Machine-learning estimates, not calculations

α-Al2O3 (R-3c), Al on O's site next to Zn on Al's site by estimated HSE06 -> Eb for (Al_{O}-Zn_{Al})•••• formed from Al_{O}••••• + Zn_{Al}′ (isolated defects minus complex) 3.57 eV
monoclinic HfO2 (P21/c), Fe on Hf's site next to interstitial Li by ML-predicted HSE06 -> Eb for (Fe_{Hf}-Li_{i})′ formed from Fe_{Hf}′′ + Li_{i}• (isolated defects minus complex) 1.19 eV
4H-silicon carbide (P6_3mc, #186), K–N defect pair (K_{C}–N_{i}) by ML-estimated HSE06 -> Eb for Fermi energy at the valence band edge (isolated defects minus complex) 0.45 eV